Surrogate-model predictions

{"compound": "P3121 Se(10-10) on P63/mmc MnTe(10-12)", "method": "estimated r2SCAN+rVV10", "ideal work of separation [J/m2]": 0.61}